Surrogate-model predictions

crystal; functional; work of separation per unit area [J m-2]
zircon-type HfSiO₄(100) with a tetragonal YPO₄(100) overlayer; surrogate r2SCAN+rVV10; 2.2